Neither calculated nor measured, every value below is a machine-learned model's estimate of what the named method would find. Some random noise has been added.

With exchange and correlation described by surrogate HSE06, the complex binding energy (sum of the two neutral formation energies minus that of the neutral pair) for 1L MoTe2 with a single nitrogen adatom sitting right next to zirconium on the Te sublattice is about 2.4 eV.
The value we adopt for the surrogate HSE06 pairing energy (neutral pair from neutral constituents, > 0 is attractive) of Ga on Hf's site next to Re on Hf's site in HfSiO4 (I41/amd) is about 1.77 eV.
Within the surrogate HSE06 approximation, the pair binding energy (energy cost of separating the pair) for neutral defects for substitutional scandium on the silicon site complexed with substitutional strontium on the silicon site (Sc_Si–Sr_Si) in 3C-CSi (No. 216) takes the value 0.52 eV.
According to surrogate HSE06, the association energy for neutral pair from neutral constituents (positive if bound) for the (Ca(Hf) + Ruᵢ) complex in monoclinic hafnia equals 5.1 eV.
At the surrogate HSE06 level, the binding energy (neutral defects, positive if bound) for the As-Se pair (As<sub>Ga</sub>–Se<sub>N</sub>) in wurtzite gallium nitride is about -0.41 eV.
In the surrogate HSE06 description of a complex of chromium replacing zinc and nitrogen replacing selenium in ZnSe, the binding energy of the complex for neutral pair from neutral constituents (positive = bound) is 3.4 eV.
For C on Zr's site next to interstitial Au in ZrSiO4 (I41/amd), we find the surrogate HSE06 E_b (energy released on pairing) for neutral defects to be 3.36 eV.
When the Bi_{O}–Cl_{O} pair in zircon-type ZrSiO₄ is treated with surrogate HSE06, the binding energy (positive if they attract) (between neutral defects) is 3.6 eV.
Q: What is the surrogate HSE06 pair dissociation energy (energy needed to split the neutral pair into isolated neutral defects) for the Mo vacancy and the Fe_Mo substitutional defect side by side in 1L MoS2? A: about 1.0 eV.
Turning to interstitial Hf next to interstitial Zn in MgO (Fm-3m), the surrogate HSE06 pairing energy (neutral pair from neutral constituents, positive if bound) amounts to about 3.72 eV.
For a vacancy of La next to H on O's site in hexagonal La2O3 (P-3m1), the surrogate HSE06 binding energy for neutral defects (isolated defects minus complex) is 1.3 eV.
The surrogate HSE06 result for the association energy (positive if bound) for neutral defects of a vacancy–Sc defect pair (Va_O–Sc_i) in anatase titanium dioxide (I41/amd) is 0.0 eV.
For calcium substituting for magnesium complexed with a lithium interstitial (Ca$_{\mathrm{Mg}}$–Li$_{\mathrm{i}}$) in MgO (magnesium oxide), the surrogate HSE06 binding energy (positive if they attract) (between neutral defects) is 1.1 eV.
The surrogate HSE06 data give the binding energy E_b (isolated defects minus complex) for neutral pair from neutral constituents for a Cr atom occupying a Zn lattice site adjacent to an interstitial Hf atom in zinc blende ZnTe as 1.6 eV.
